Estimated by a model fitted to DFT

crystal & symmetry & case & theory & remark & result \\
\hline
zincite (ZnO) & - & (Sn$_{\mathrm{Zn}}$ + Y$_{\mathrm{Zn}}$) complex & ML-estimated hybrid DFT (HSE06) & shallow levels aren't counted & (2+/+) CTL above the VBM 2.08 eV \\
wurtzite GaN & - & (Mg$_{\mathrm{Ga}}$ + Fe$_{\mathrm{i}}$) complex & surrogate hybrid DFT (HSE06) & shallow levels aren't counted & (+/0) CTL above the VBM 1.47 eV \\
2H-MoS2 & P63/mmc & Ga on Mo's site next to Re on Mo's site & ML-predicted hybrid DFT (HSE06) & shallow levels aren't counted & (0/−) CTL above the VBM 0.11 eV \\
wurtzite AlN & P6$_{3}$mc & (Fe$_{\mathrm{Al}}$ + Mn$_{\mathrm{Al}}$) complex & ML-predicted hybrid DFT (HSE06) & shallow levels aren't counted & (−/2−) CTL above the VBM 4.06 eV \\
monoclinic Ga$_{2}$O$_{3}$ & - & (Ge$_{\mathrm{Ga}}$ + Na$_{\mathrm{i}}$) complex & surrogate hybrid DFT (HSE06) & shallow levels aren't counted & (2+/0) CTL above the VBM 4.03 eV \\
ordered Hf$_{0.5}$Zr$_{0.5}$O$_{2}$ & Pc & (Sr$_{\mathrm{Hf}}$ + V$_{\mathrm{Zr}}$) complex, chemically ordered alloy & ML-estimated hybrid DFT (HSE06) & shallow levels aren't counted & (2−/4−) CTL above the VBM 2.07 eV \\
cubic ZnSe & - & (Re$_{\mathrm{Zn}}$ + V$_{\mathrm{Se}}$) complex & ML-predicted hybrid DFT (HSE06) & shallow levels aren't counted & (3+/2+) CTL above the VBM 0.54 eV \\
ZnGaInO$_{4}$ & P2/m & (Fe$_{\mathrm{Zn}}$ + V$_{\mathrm{In}}$) complex, chemically ordered alloy & ML-predicted hybrid DFT (HSE06) & shallow levels aren't counted & (+/−) CTL above the VBM 1.03 eV \\
α-quartz SiO$_{2}$ & P3$_{2}$21 & (V$_{\mathrm{O}}$ + F$_{\mathrm{i}}$) complex & ML-hybrid DFT (HSE06) & shallow levels aren't counted & (+/−) CTL above the VBM 4.61 eV \\
zinc-blende GaAs & F-43m & Ge on Ga's site next to interstitial Li & ML-estimated hybrid DFT (HSE06) & shallow levels aren't counted & (2+/0) CTL above the VBM 1.21 eV \\
rutile SnO$_{2}$ & - & (Ge$_{\mathrm{Sn}}$ + V$_{\mathrm{Sn}}$) complex & ML-predicted hybrid DFT (HSE06) & shallow levels aren't counted & (−/3−) CTL above the VBM 2.28 eV \\
3C-SiC & - & (Cu$_{\mathrm{C}}$ + V$_{\mathrm{C}}$) complex & ML-hybrid DFT (HSE06) & shallow levels aren't counted & (0/−) CTL above the VBM 1.46 eV \\